Calculated results with some random noise added

At the approximate hybrid DFT (HSE06) level, O-site C complexed with Hf-site Lu in baddeleyite-type HfO₂ (remark: the host may rearrange around C_O–Lu_Hf(+5); C_O–Lu_Hf(+5) may not be converged; the host may rearrange around C_O(+6); C_O(+6) may not be converged) shows a binding energy (positive if they attract) (C_O(+6) + Lu_Hf(-1) → C_O–Lu_Hf(+5)) of 1.07 eV.
According to approximate hybrid DFT (HSE06), Al-site C complexed with Al-site Y in α-Al₂O₃ has a binding energy (positive if they attract) (between neutral defects) of 0.09 eV.
At the approximate hybrid DFT (HSE06) level, O-site S complexed with O-site S in quartz (SiO₂) (space group P3₂21) shows a binding energy (positive if they attract) (S_O(+1) + S_O(+1) → S_O–S_O(+2)) of 0.73 eV.
At the approximate hybrid DFT (HSE06) level, O-site N in HfZrO₄ (space group Pc) (an ordered alloy) (remark: the host may rearrange around N_O(+7); N_O(+7) may not be converged; the host may rearrange around N_O(+5); N_O(+5) may not be converged) shows a transition level above valence band (+7/+5) of 0.31 eV.